{"formula": "Ta-Ru-Pt-Ir compound TaRuPtIr", "sg": "P2₁/m", "xc": "ML-DFT-r2SCAN", "bulk-to-shear modulus ratio": 1.74}
{"formula": "Hf-Ru-Sn compound Hf₃Ru₄Sn", "sg": "Pmmm", "xc": "ML-DFT-r2SCAN", "longitudinal sound velocity [km s⁻¹]": 5.23}